{"compound": "orthorhombic ScAu2Ga", "space_group": "Cmcm", "system": "Au_i diffusion, path: the easiest", "method": "ML-r²SCAN on a learned potential's paths", "E_m [eV]": 0.26}
{"compound": "FePt8Cu2", "space_group": "C2/m", "system": "Pt migration by the interstitial mechanism, path: the easiest", "method": "ML-r²SCAN on a learned potential's paths", "E_m [eV]": 0.66}
{"compound": "SrSb2Te4", "space_group": "R-3m", "system": "Sb migration by the interstitial mechanism, charge: 2, path: the easiest", "method": "ML-r²SCAN on a learned potential's paths", "E_m [eV]": 0.69}
{"compound": "orthorhombic Sr4Ni2O7", "space_group": "Cmce", "system": "Sr_i diffusion, ion charge: 2, path: the easiest", "method": "ML-HSE06 on a learned potential's paths", "E_m [eV]": 1.03}
{"compound": "monoclinic germanium(IV) sulfide", "space_group": "P21/m", "system": "Ge_i diffusion, ion charge: 2, path: the easiest", "method": "ML-r²SCAN on a learned potential's paths", "E_m [eV]": 0.70}
{"compound": "trigonal MgZn7O8", "space_group": "P3m1", "system": "Mg_i diffusion, ion charge: 2, path: the easiest", "method": "ML-r²SCAN on a learned potential's paths", "E_m [eV]": 1.06}
{"compound": "orthorhombic BaBiO(BO3)", "space_group": "Pnma", "system": "Ba vacancy diffusion, ion charge: 2, path: the easiest", "method": "ML-r²SCAN on a learned potential's paths", "E_m [eV]": 2.52}
{"compound": "cubic MnZr7", "space_group": "Fm-3m", "system": "Zr vacancy diffusion, path: the easiest", "method": "ML-r²SCAN on a learned potential's paths", "E_m [eV]": 0.51}
{"compound": "tetragonal ZGP", "space_group": "I-42d", "system": "Zn_i diffusion, ion charge: 2, path: the easiest", "method": "ML-r²SCAN on a learned potential's paths", "E_m [eV]": 0.39}
{"compound": "rhombohedral MnPu3Se6", "space_group": "R3", "system": "Se_i diffusion, path: the easiest", "method": "ML-r²SCAN on a learned potential's paths", "E_m [eV]": 0.36}
{"compound": "monoclinic Eu2B2O5", "space_group": "P21/c", "system": "Eu vacancy diffusion, ion charge: 2, path: the easiest", "method": "ML-HSE06 on a learned potential's paths", "E_m [eV]": 1.63}
{"compound": "orthorhombic strontia", "space_group": "Pbcm", "system": "Sr vacancy diffusion, ion charge: 2, path: the easiest", "method": "ML-HSE06 on a learned potential's paths", "E_m [eV]": 1.09}
{"compound": "tetragonal Gd2NiO4", "space_group": "I4/mmm", "system": "Ni vacancy diffusion, ion charge: 2, path: the easiest", "method": "ML-r²SCAN+U on a learned potential's paths", "E_m [eV]": 3.12}
{"compound": "cubic Zn3SnO", "space_group": "Pm-3m", "system": "O vacancy diffusion, ion charge: -2, path: the easiest", "method": "ML-r²SCAN on a learned potential's paths", "E_m [eV]": 1.56}
{"compound": "orthorhombic NaLiBaI4", "space_group": "Imma", "system": "Li vacancy diffusion, ion charge: 1, path: the easiest", "method": "ML-r²SCAN+rVV10 on a learned potential's paths", "E_m [eV]": 0.33}
{"compound": "orthorhombic MgTbAgSe3", "space_group": "Cmcm", "system": "Ag vacancy diffusion, ion charge: 1, path: the easiest", "method": "ML-r²SCAN+rVV10 on a learned potential's paths", "E_m [eV]": 0.73}
{"compound": "BaCuF4", "space_group": "P4/n", "system": "F migration by the vacancy mechanism, charge: -1, path: the easiest", "method": "ML-r²SCAN on a learned potential's paths", "E_m [eV]": 0.11}
{"compound": "orthorhombic calcium hafnate", "space_group": "Pnma", "system": "Ca vacancy diffusion, ion charge: 2, path: the easiest", "method": "ML-r²SCAN on a learned potential's paths", "E_m [eV]": 3.08}
{"compound": "orthorhombic SrCuYS3", "space_group": "Cmcm", "system": "Cu_i diffusion, ion charge: 1, path: the easiest", "method": "ML-r²SCAN on a learned potential's paths", "E_m [eV]": 0.47}
{"compound": "orthorhombic CaNi2Fe(PO4)3", "space_group": "Imma", "system": "Ca vacancy diffusion, ion charge: 2, path: the easiest", "method": "ML-r²SCAN+U on a learned potential's paths", "E_m [eV]": 0.88}
{"compound": "cubic HfTi7Ag8", "space_group": "Fm-3m", "system": "Ag vacancy diffusion, path: the easiest", "method": "ML-r²SCAN on a learned potential's paths", "E_m [eV]": 0.61}
{"compound": "cubic V7WN8", "space_group": "Fm-3m", "system": "N vacancy diffusion, path: the easiest", "method": "ML-r²SCAN on a learned potential's paths", "E_m [eV]": 2.73}
{"compound": "cubic lutetium(III) selenide", "space_group": "Ia-3", "system": "Se vacancy diffusion, ion charge: -2, path: the easiest", "method": "ML-HSE06 on a learned potential's paths", "E_m [eV]": 1.46}
{"compound": "rhombohedral Cu11S9", "space_group": "R3m", "system": "S_i diffusion, path: the easiest", "method": "ML-r²SCAN+rVV10 on a learned potential's paths", "E_m [eV]": 0.53}